1. MoNi<sub>4</sub>/O-terminated diamond (111): ML-r²SCAN interface energy -2.25 J/m²
2. TaMoN on CdZnTe2(001): ML-r²SCAN interface energy 0.35 J/m²